Estimates for ideal, clean interfaces

ML-r²SCAN+rVV10 gives orthorhombic Sr2Ge(010) covered by hexagonal close-packed Os(10-11) (remark: this method failed a lab check: work of separation) a work of interfacial separation of 2.82 J m⁻².

ML-r²SCAN+rVV10 predicts that the La(001)/N-ended tungsten carbide-type TaN(0001) interface (remark: this method has passed no lab check, and failed one on pairs that react) has a work of separation (WoS) of 5.28 J m⁻².

ML-r²SCAN+rVV10 gives rock-salt ThGe(100) covered by cubic ScSe(100) a work of interfacial separation of 0.94 J m⁻².

ML-r²SCAN+rVV10 predicts that the Al3Sc(111)/zinc blende-type BN(110) interface (remark: this method failed its lab check) has a work of separation (WoS) of 1.51 J m⁻².

ML-r²SCAN+rVV10 predicts that cubic KCl(110) covered by orthorhombic AlTaO4(010) has a work of interfacial separation of 0.52 J m⁻².

ML-r²SCAN+rVV10 predicts that hexagonal close-packed Os(0001) covered by tetragonal CoPt(101) has a work of interfacial separation of 5.31 J m⁻².

ML-r²SCAN+rVV10 predicts that α-Li2O(111) covered by B2 LiTl(111) (remark: this method failed a lab check: work of separation) has a work of interfacial separation of 0.62 J m⁻².

ML-r²SCAN+rVV10 gives the Al3Sc(111)/MoC(10−10) interface (remark: this method has passed no lab check, and failed one on pairs that react) a work of separation (WoS) of 3.64 J m⁻².

ML-r²SCAN+rVV10 gives cubic TmMg(100) covered by tetragonal FePd(101) a work of interfacial separation of 3.2 J m⁻².

ML-r²SCAN+rVV10 predicts that P63mc InN(11-20) on Fm-3m KF(100) has a work of interfacial separation of 0.44 J m⁻².

ML-r²SCAN+rVV10 gives α-Tl(0001) covered by hexagonal NdGa2(0001) a work of interfacial separation of 1.66 J m⁻².

ML-r²SCAN+rVV10 predicts that Im-3m V(111) on Pnma PdSi(011) has a work of interfacial separation of 4.7 J m⁻².

ML-r²SCAN+rVV10 predicts that tetragonal SrO2(001) covered by cubic Mg2Sn(111) has a work of interfacial separation of 1.29 J m⁻².

ML-r²SCAN+rVV10 predicts that orthorhombic LaOS(111) covered by rhombohedral Pt2Te3(0001) (remark: this method failed a lab check: work of separation) has a work of interfacial separation of 0.47 J m⁻².

ML-r²SCAN+rVV10 predicts that Fm-3m PbS(110) on R3m BaTiO3(11-20) has a work of interfacial separation of 0.93 J m⁻².

ML-r²SCAN+rVV10 gives orthorhombic Cs2S3(110) covered by hexagonal NbAu2(11-20) (remark: this method failed a lab check: work of separation) a work of interfacial separation of 1.15 J m⁻².

ML-r²SCAN+rVV10 gives trigonal La2O2Se(0001) covered by tetragonal CuInSe2(110) a work of interfacial separation of 0.56 J m⁻².

ML-r²SCAN+rVV10 gives cubic Si(100) covered by tetragonal Cu2CdSiTe4(001) a work of interfacial separation of 1.1 J m⁻².

ML-r²SCAN+rVV10 gives NaCl-type NaI(110) covered by tetragonal Ta2B(101) (remark: this method failed a lab check: work of separation) a work of interfacial separation of 0.85 J m⁻².

ML-r²SCAN+rVV10 predicts that defect chalcopyrite ZnIn2Se4(100) covered by cubic CoAl(100) (remark: this method failed a lab check: work of separation) has a work of interfacial separation of 2.36 J m⁻².

ML-r²SCAN+rVV10 gives Fm-3m InTe(111) on P63/m Sr3GaN3(0001) (remark: this method failed a lab check: work of separation) a work of interfacial separation of 0.73 J m⁻².

ML-r²SCAN+rVV10 gives face-centered cubic Pd(100) covered by α-Tl(0001) a work of interfacial separation of 2.76 J m⁻².

ML-r²SCAN+rVV10 predicts that anticotunnite Cs2S(001) covered by tetragonal Ti5Se4(110) (remark: this method failed a lab check: work of separation) has a work of interfacial separation of 0.6 J m⁻².

ML-r²SCAN+rVV10 gives trigonal Ti3O(0001) covered by orthorhombic Ni3B(010) a work of interfacial separation of 5.76 J m⁻².

ML-r²SCAN+rVV10 predicts that I-42d CuGaSe2(101) on Cmcm TlI(010) has a work of interfacial separation of 0.35 J m⁻².

ML-r²SCAN+rVV10 predicts that the Al(001)/N-ended Ta2N(−12−11) interface (remark: this method has passed no lab check, and failed one on pairs that react) has a work of separation (WoS) of 2.75 J m⁻².

ML-r²SCAN+rVV10 gives L12 Ni3Si(111) covered by body-centered cubic V(111) a work of interfacial separation of 4.31 J m⁻².

ML-r²SCAN+rVV10 predicts that hexagonal Ba4Ta2O9(0001) covered by orthorhombic PtSi(100) (remark: this method failed a lab check: work of separation) has a work of interfacial separation of 0.68 J m⁻².

ML-r²SCAN+rVV10 gives tetragonal Pd4S(001) covered by cubic HfB12(110) a work of interfacial separation of 4.35 J m⁻².

ML-r²SCAN+rVV10 gives tetragonal KAgO(110) covered by β-Co(110) (remark: this method failed a lab check: work of separation) a work of interfacial separation of 1.44 J m⁻².

ML-r²SCAN+rVV10 gives cubic MgAg(110) covered by tetragonal Nb3Si2(100) a work of interfacial separation of 2.31 J m⁻².

ML-r²SCAN+rVV10 predicts that C49 ZrSi2(001) covered by tetragonal TaRu(101) has a work of interfacial separation of 3.99 J m⁻².